{"formula": "BAs(110) contacted by TiB₂", "xc": "ML-r2SCAN", "energy per unit interface area [J m⁻²]": 2.4}
{"formula": "Hf2TcZn", "sg": "Fm-3m", "case": "(110) surface", "xc": "an ML model of the study of adsorption in HSE06 (starting from r2SCAN's structures)", "adsorption energy E_ads of N at the HSE06 level [eV]": -2.3}
{"formula": "WSeS", "sg": "P-3m1", "case": "temperature: 300", "xc": "ML-r2SCAN+rVV10", "lattice contribution to the thermal conductivity at 300 K (directional average, single isotope per element, r2SCAN + BTE) [W m-1 K-1]": 77}
{"formula": "KZr₃AlC₂S", "sg": "P31m, No. 157", "xc": "ML-r2SCAN", "remark": "without LO-TO splitting", "maximum zone-center phonon frequency (no LO-TO splitting) [cm⁻¹]": 593}
{"formula": "Ga₀.₃₇₅In₀.₆₂₅As/InAs heterojunction, pseudomorphic on AlAs(001)", "xc": "ML-HSE06 + spin-orbit coupling", "remark": "this method failed a lab check", "Ec(InAs) - Ec(In₀.₆₂₅Ga₀.₃₇₅As) [eV]": -0.1}
{"formula": "Gd₂W₂O₉", "sg": "P1̄, No. 2", "case": "(101) facet, from the bulk band edges", "xc": "ML-HSE06", "ionization energy [eV]": 8.4}
{"formula": "Mg₁₈.₆Sr₁₅.₃Si₁₁.₅Ti₂.₄O₃₃.₄N₁₈.₈ glass", "xc": "ML-HSE06", "remark": "a learned potential made the glass", "estimated bandgap energy with band tails included [eV]": 3.2}
{"formula": "Rb2BaPa2S7", "sg": "I4/mmm", "case": "S vacancy, in the growth that favours it most", "xc": "ML-r2SCAN+rVV10 with HSE06 band edges", "remark": "further charges may be stable", "formation energy (EF = Eg/2) [eV]": 0.0}